Estimates, from a fitted model

Columns: ML-estimated volume per atom [Å³]; ML-estimated Debye temperature [K]; ML-estimated enthalpy of formation [eV/atom]; ML-estimated total thermal conductivity [W/(cm K)]
TeSb is 31.7, 170, -0.12, 0.0105
HfSiNi is 14.60, 440, -0.9, 0.075
CrKC2F8 is 14.37, 240, -2.3, 0.0151
FeZnAlS4 is 20.3, 340, -1.0, 0.0294
H2PbC2O2N2Cl2 is 14.75, 210, -0.66, 0.0102
BeNd3N is 22.9, 260, -0.66, 0.076
EuLaO3 is 15.61, 360, -3.6, 0.0348